Surrogate-model predictions

compound	functional	remark	result
Al₃Sc(111) bonded to TaC(110)	ML-estimated r2SCAN+rVV10	this method has passed no lab check, and failed one on pairs that react	interface separation energy 3.7 J m⁻²
Cr(110) bonded to TiSi(110)	ML-estimated r2SCAN+rVV10	this method has passed no lab check, and failed one on pairs that react	interface separation energy 3.6 J m⁻²
film of xenotime TbPO₄(100) on trigonal Te(101̄0)	ML-estimated r2SCAN+rVV10	-	work of separation per unit area 0.3 J m⁻²
film of β-FeSi₂(110) on wurtz-stannite Cu₂CdSiS₄(010)	ML-estimated r2SCAN+rVV10	-	work of separation per unit area 1.2 J m⁻²
P6/mmm YCu5(10-10) on Cmcm BaPd(010)	ML-estimated r2SCAN+rVV10	-	work of separation per unit area 1.5 J m⁻²
film of hexagonal TaSi₂(101̄1) on rhombohedral Sr₂NI(0001)	ML-estimated r2SCAN+rVV10	this method failed a lab check: work of separation	work of separation per unit area 0.2 J m⁻²
film of orthorhombic ZrGe₂(010) on hexagonal BaAg₅(101̄0)	ML-estimated r2SCAN+rVV10	-	work of separation per unit area 1.8 J m⁻²
film of cubic Fe₄N(100) on cubic Cu₃Au(111)	ML-estimated r2SCAN+rVV10	-	work of separation per unit area 3.4 J m⁻²
film of orthorhombic SrZrO₃(001) on cubic MgAl₂O₄(110)	ML-estimated r2SCAN+rVV10	-	work of separation per unit area 2.7 J m⁻²
film of orthorhombic LaRh(010) on hexagonal YB₂(101̄0)	ML-estimated r2SCAN+rVV10	-	work of separation per unit area 3.6 J m⁻²
film of cubic YSb(100) on cubic TiIr₃(100)	ML-estimated r2SCAN+rVV10	-	work of separation per unit area 3.1 J m⁻²
Rh(001) bonded to Ti-ended Ti₂GaC(0001)	ML-estimated r2SCAN+rVV10	this method has passed no lab check, and failed one on pairs that react	interface separation energy 6.4 J m⁻²
Na(110) on NiSi(210) (MnP structure)	ML-estimated r2SCAN+rVV10	this method has passed no lab check, and failed one on pairs that react	interface separation energy 1.7 J m⁻²
film of rhombohedral Ga₂O₃(011̄2) on tetragonal SrCu₂O₂(100)	ML-estimated r2SCAN+rVV10	-	work of separation per unit area 1.8 J m⁻²
Be(0001) bonded to TaN-ended Ta₂N(112̄1)	ML-estimated r2SCAN+rVV10	this method has passed no lab check, and failed one on pairs that react	interface separation energy 3.7 J m⁻²
film of orthorhombic NbB(001) on orthorhombic Pd₃S(110)	ML-estimated r2SCAN+rVV10	-	work of separation per unit area 4.1 J m⁻²